Learned estimates of DFT results for known or invented materials:

At the ML-r2SCAN with HSE06 band edges level, 3C-SiC (110) contacted by Ti₃AlC₂ (remark: this method failed a lab check) shows an n-type SBH of 0.48 eV.
According to ML-r2SCAN with HSE06 band edges, InP3 on Ge(110) (remark: this method failed a lab check) has an n-type SBH of 0.49 eV.
According to ML-r2SCAN with HSE06 band edges, AlN (101̄0) contacted by ZrGe (remark: this method failed a lab check) has an n-type SBH of 2.35 eV.
At the ML-r2SCAN with HSE06 band edges level, AlN (0001̄) contacted by Ni₂Ga₃ (remark: this method failed a lab check) shows an n-type SBH of 2.71 eV.
According to ML-r2SCAN with HSE06 band edges, Rh2Sn on BAs(001) (remark: this method failed a lab check) has an n-type SBH of 1.48 eV.
According to ML-r2SCAN with HSE06 band edges, AlGaN₂ (0001̄) contacted by LaS (remark: this method failed a lab check) has an n-type SBH of 2.25 eV.
At the ML-r2SCAN with HSE06 band edges level, ZnS (001) contacted by YCu₂ (remark: this method failed a lab check) shows an n-type SBH of 0.84 eV.
According to ML-r2SCAN with HSE06 band edges, AlN (0001) contacted by NbC (remark: this method failed a lab check) has an n-type SBH of 2.12 eV.